Surrogate-model predictions

[surrogate r2SCAN+rVV10] nickel(110) grown on ceria(110) (remark: this method failed a lab check: work of separation): W_sep = 1.74 J/m²
[surrogate r2SCAN+rVV10] A15 tungsten(100) grown on silica(001) (I-42d) (remark: this method failed a lab check: work of separation): W_sep = 3 J/m²
[surrogate r2SCAN+rVV10] P4/mbm Nb3B2(111) on P-62m Pt2Ge(10-10): W_sep = 4.35 J/m²
[surrogate r2SCAN+rVV10] niobium arsenide (101) grown on KNdS2(0001) (remark: this method failed a lab check: work of separation): W_sep = 0.49 J/m²
[surrogate r2SCAN+rVV10] P63/mmc Hf(0001) on P6/mmm SrPd5(10-10): W_sep = 5.04 J/m²
[surrogate r2SCAN+rVV10] niobium disilicide (10-10) grown on platinum diphosphide (110) (remark: this method failed a lab check: work of separation): W_sep = 2.8 J/m²
[surrogate r2SCAN+rVV10] Fm-3m ScSe(100) on P21/m HfTe3(001): W_sep = 1.16 J/m²
[surrogate r2SCAN+rVV10] Fm-3m ZrC(100) on Fm-3m NdSe(100): W_sep = 1.3 J/m²
[surrogate r2SCAN+rVV10] tungsten carbide (11-20) grown on CaMg2As2(0001) (remark: this method failed a lab check: work of separation): W_sep = 1.84 J/m²
[surrogate r2SCAN+rVV10] tungsten carbide (10-11) grown on hafnium tritelluride (001): W_sep = 1.98 J/m²
[surrogate r2SCAN+rVV10] tantalum(100) grown on MnPd(101): W_sep = 4 J/m²
[surrogate r2SCAN+rVV10] Fm-3m Ni(110) on Fm-3m NaI(100) (remark: this method failed a lab check: work of separation): W_sep = 0.78 J/m²
[surrogate r2SCAN+rVV10] R-3 BiI3(0001) on P-3m1 CaI2(0001): W_sep = 0.18 J/m²
[surrogate r2SCAN+rVV10] ScPd3(111) grown on ruthenium(0001): W_sep = 3.99 J/m²
[surrogate r2SCAN+rVV10] Pm-3m PbTiO3(100) on I-4 ZnIn2Se4(100): W_sep = 0.32 J/m²
[surrogate r2SCAN+rVV10] nickel monoaluminide (111) grown on RuAl2(001) (remark: this method failed a lab check: work of separation): W_sep = 3.4 J/m²
[surrogate r2SCAN+rVV10] chromium(111) grown on LaGa2(0001): W_sep = 3.73 J/m²
[surrogate r2SCAN+rVV10] trinickel silicide (110) grown on Ba2BiSbO6(11-20) (remark: this method failed a lab check: work of separation): W_sep = 2.07 J/m²
[surrogate r2SCAN+rVV10] NbRh3(110) grown on HoTl(110): W_sep = 4.18 J/m²
[surrogate r2SCAN+rVV10] Ni3Sn4(100) grown on thallium indium disulfide (0001) (remark: this method failed a lab check: work of separation): W_sep = 0.95 J/m²
[surrogate r2SCAN+rVV10] Fm-3m Yb(111) on P63/mmc Ta2AlC(0001): W_sep = 3.03 J/m²
[surrogate r2SCAN+rVV10] silver cobalt oxide (0001) grown on gold(I) bromide (001): W_sep = 0.78 J/m²
[surrogate r2SCAN+rVV10] titanium(III) oxide (01-12) grown on SrHg(111): W_sep = 1.12 J/m²
[surrogate r2SCAN+rVV10] platinum(001) bonded to rock salt-structured strontium oxide (110) (remark: this method failed a lab check: a work of adhesion's change between two substrates): W_sep = 1.71 J/m²